crystal; space group; case; method; result
MnNi4Al6; Immm; -; ML-r2SCAN; elastic modulus c44 97.6 GPa
hexagonal Hf5PdZr3; P-62m; -; ML-r2SCAN; volume-specific absorption cross-section σ_abs/V of a small sphere in H₂O (700–1350 nm) 4.26 μm²/μm³
film of AgGaSe2(101) on In4Sn3O12(001); -; -; ML-r²SCAN+rVV10; minimum distance across the interface d_min 1.85 Å
Ca2GeSe2I8; P-31m; -; ML-r²SCAN+rVV10 shifted to the HSE06 gap; estimated E_onset − Eg 0.141 eV
Sc2Ru3Ir; R-3m; -; ML-r2SCAN; R(633 nm) 70.9 %
BiP; R3m; neutral P vacancy; ML-r²SCAN+rVV10; change in total supercell magnetisation on introducing a vacancy 0.001 Bohr magnetons
Ga4CAs2S; I-42m; -; ML-r²SCAN+rVV10; Debye temperature from the mean phonon frequency 470 K
tetragonal Tl2GeF4; I4/mmm; -; ML-r2SCAN; elastic modulus c13 23 GPa
orthorhombic Ir2Y3Ge3; Cmcm; -; ML-r2SCAN; ε2 at 5 eV excluding the intraband (Drude) term 9.3
rhombohedral AlScLu6O12; R-3; -; ML-r2SCAN; mean atomic volume 12.8 Å^3/atom
orthorhombic GaRu4Mn3; Pmmm; -; ML-r2SCAN; elastic modulus c33 316 GPa
trigonal NaPbKCl6; P-31c; -; ML-r²SCAN+rVV10; estimated lowest direct bandgap including spin-orbit interaction 2.30 eV
tetragonal Mo5Ga5Nb2Ta3; P4/mbm; -; ML-r2SCAN; volume-specific absorption cross-section σ_abs/V of a small sphere in H₂O (700–1350 nm) 3.91 μm²/μm³
orthorhombic InPd5La12; Immm; -; ML-r2SCAN; ε2 at 1.5 eV excluding the intraband (Drude) term 28.4
rhombohedral La4Ra3O9; R3; -; ML-r2SCAN; largest piezoelectric energy harvesting (PEH) figure of merit 0.83 GPa
trigonal Au10MoSn8Sc3Hf; P-3; -; ML-r2SCAN; ε′(633 nm) -3.4
monoclinic VTiSe4; C2/m; -; ML-r²SCAN+rVV10; mean imaginary part of the interband dielectric function from 800 to 2500 nm 14.5
hexagonal PdZn2Hf; P63/mcm; -; ML-r2SCAN; smallest principal plasma frequency 3.84 eV
hexagonal MgSe; P63mc; -; ML-GW (G₀W₀@r²SCAN); estimated energy gap including spin-orbit interaction 4.57 eV
ZrPRhZn; P-3m1; -; ML-r2SCAN; Poisson coefficient 0.348
monoclinic Cu2Sr2TeO6Cl2; P21/c; evaluated at temperature T = 300 K; ML-r2SCAN; phonon thermal conductivity (κph) 1.64 W/m·K
CaAl2(P2O7)2; P1; -; ML-r²SCAN+U; elastic modulus c12 48 GPa
orthorhombic NbRhO4; Cmmm; -; ML-r2SCAN; average phonon frequency 389 cm-1
rhombohedral PtNi3Se8; R-3m; -; ML-r²SCAN+rVV10; ε2 at 1 eV excluding the intraband (Drude) term 23.0